Surrogate-model predictions

When rhombohedral gallium oxide (10-11) on top of tetragonal zinc cyanamide (100) is calculated with ML-r²SCAN+rVV10, the work of separation W_sep is 1 J/m2.
When delafossite PtCoO2(0001) on top of body-centered cubic sodium(100) is calculated with ML-r²SCAN+rVV10, the work of separation W_sep is 3.6 J/m2.
When β-DyH2(110) on top of hexagonal terbium(0001) is calculated with ML-r²SCAN+rVV10, the work of separation W_sep is 1.7 J/m2.
When monoclinic Nb2Se3(10-1) on top of monoclinic Ta2Se3(10-1) is calculated with ML-r²SCAN+rVV10, the work of separation W_sep is 0.7 J/m2.
When orthorhombic IrGe(001) on top of cubic calcium selenide (100) is calculated with ML-r²SCAN+rVV10 (remark: this method failed a lab check: work of separation), the work of separation W_sep is 0.8 J/m2.
We ran ML-r²SCAN+rVV10 on cubic vanadium nitride (100) on top of MgCu2-type NdPt2(100) and found that its work of separation W_sep is 2.1 J/m2.
When rhombohedral KLaTe2(0001) on top of cubic silver bromide (111) is calculated with ML-r²SCAN+rVV10, the work of separation W_sep is 0.4 J/m2.
We ran ML-r²SCAN+rVV10 on cubic LuMg(100) on top of face-centered cubic aluminum(111) and found that its work of separation W_sep is 2.6 J/m2.
We ran ML-r²SCAN+rVV10 on monoclinic zirconium tritelluride (001) on top of tetragonal Zr3Te(110) and found that its work of separation W_sep is 2.5 J/m2.
When tetragonal tantalum dioxide (100) on top of hexagonal silicon nitride (10-10) is calculated with ML-r²SCAN+rVV10 (remark: this method failed a lab check: work of separation), the work of separation W_sep is 1.7 J/m2.
When P-3m1 Tm2O2S(0001) on P63/mmc GaSe(0001) is calculated with ML-r²SCAN+rVV10, the work of separation W_sep is 0.4 J/m2.
When orthorhombic Nb5B6(010) on top of cubic cesium hexachloroplatinate (100) is calculated with ML-r²SCAN+rVV10 (remark: this method failed a lab check: work of separation), the work of separation W_sep is 0.6 J/m2.
When M-GdNbO4(110) on top of cubic rubidium chloride (100) is calculated with ML-r²SCAN+rVV10, the work of separation W_sep is 0.7 J/m2.
We ran ML-r²SCAN+rVV10 on P-6m2 TaN(11-20) on P4/nmm PrOBr(001) (remark: this method failed a lab check: work of separation) and found that its work of separation W_sep is 0.6 J/m2.
We ran ML-r²SCAN+rVV10 on P63/mmc AuSn(0001) on Fm-3m Pd(111) and found that its work of separation W_sep is 3 J/m2.
We ran ML-r²SCAN+rVV10 on P-6m2 WN(0001) on Fd-3m Ge(100) (remark: this method failed a lab check: work of separation) and found that its work of separation W_sep is 3.4 J/m2.